Estimates for ideal, clean interfaces

Task: estimate the ML-estimated r2SCAN+rVV10 result for P-3m1 Ag2F(10-10) on I4/mcm Ta2B(001).
Answer: work of separation per unit area 3.43 J m-2

Q: What does ML-estimated r2SCAN+rVV10 give for R-3m RbNdS2(10-14) on R-3 CaPdF6(01-12)?
A: The work of separation per unit area is 1.08 J m-2.